Estimates, from a fitted model

Columns: ML-estimated Debye temperature [K]; ML-estimated formation energy [eV/atom]; ML-estimated thermal conductivity λ [W/mK]; ML-estimated average atomic volume [Å³/atom]; ML-estimated bulk modulus B [GPa]
Y1.9La0.1CoGa8 350, -0.49, 30.6, 18.1, 84
MnSb0.05Bi0.95 160, -0.10, 7.7, 24, 33.4
SnNa$_2$O$_4$ 390, -1.7, 3.41, 13.2, 69
P6$_3$/mmc SbBr$_{4.5}$Cl$_{0.5}$ 110, -0.53, 0.65, 37, 7.6
PtCe$_2$Sb$_8$ 220, -0.68, 1.98, 27, 72
La$_2$BPd$_3$ 200, -0.74, 14.4, 19.1, 97
NaAl$_{0.985}$Sc$_{0.015}$Si 370, -0.20, 4.05, 21, 41.5
ScVCe$_2$O$_6$ 450, -3.6, 3.78, 12.7, 160